Estimates for ideal, clean interfaces

crystal  functional  remark  work of separation (WoS) [J/m^2]
ScPt(110)/Sb2S3(100) stack  ML-predicted r2SCAN+rVV10  this method failed a lab check: work of separation  1.9
Fm-3m Au(100) on Im-3m Li(111)  ML-predicted r2SCAN+rVV10  -  2.9
NbAs(103)/SrCaSi(100) stack  ML-predicted r2SCAN+rVV10  this method failed a lab check: work of separation  1.1
Fm-3m Al(100) on P4/mbm Mo3B2(100)  ML-predicted r2SCAN+rVV10  -  3.9